Surrogate-model predictions

Compound & Space group & System & Functional & Remark & Result \\
\hline
α-quartz SiO2 & P3221 & Se on O's site next to interstitial F & surrogate HSE06 & shallow levels aren't counted & (0/−1) thermodynamic transition level above the valence band edge 3.44 eV \\
diamond cubic silicon & Fd-3m & substitutional gold impurity next to a substitutional beryllium impurity & ML-HSE06 & shallow levels aren't counted & (−1/−2) thermodynamic transition level above the valence band edge 0.97 eV \\
polar orthorhombic hafnia & Pca21 & silicon-on-oxygen substitution next to the chromium interstitial & ML-predicted HSE06 & shallow levels aren't counted & (+6/+4) thermodynamic transition level above the valence band edge 2.32 eV \\
rutile GeO2 & P42/mnm & Li on Ge's site next to Te on O's site & ML-estimated HSE06 & shallow levels aren't counted & (+3/+1) thermodynamic transition level above the valence band edge 1.25 eV \\
alpha-Al2O3 & R-3c & Be on Al's site next to interstitial O & ML-HSE06 & shallow levels aren't counted & (−1/−3) thermodynamic transition level above the valence band edge 4.81 eV \\
HfZrO4 & Pc & Na on Hf's site next to a vacancy of O, an ordered alloy & ML-HSE06 & shallow levels aren't counted & (−3/−5) thermodynamic transition level above the valence band edge 5.51 eV \\
m-zirconium dioxide & - & antimony-on-zirconium substitution next to a tin-on-zirconium substitution & ML-predicted HSE06 & shallow levels aren't counted & (+1/−1) thermodynamic transition level above the valence band edge 3.55 eV \\
sinoite (disilicon dinitride oxide) & - & strontium-on-silicon substitution next to the nickel interstitial & estimated HSE06 & shallow levels aren't counted & (+1/0) thermodynamic transition level above the valence band edge 1.1 eV \\